Estimated by a model fitted to DFT

Formula & Theory & Work of interfacial separation [J m⁻²] \\
\hline
cubic ErSb(100)/tetragonal MnPt(001) & surrogate r2SCAN+rVV10 & 2.42 \\
rhombohedral BaGeF₆(11-20)/tetragonal Zr₃GeO₈(101) & surrogate r2SCAN+rVV10 & 0.91 \\